* Sc0.7Ca0.3O1.35 in contact with 4H-SiC: ML-r2SCAN with hybrid band edges (remark: a learned potential made the glass; this method failed a lab check) conduction-band offset ΔE_c (Sc0.7Ca0.3O1.35 relative to 4H-SiC) 0.37 eV
* film of trigonal Si3N4(10-10) on cubic CsCl(110): ML-r2SCAN+rVV10 (remark: this method failed a lab check) work of separation W_sep 1.03 J m-2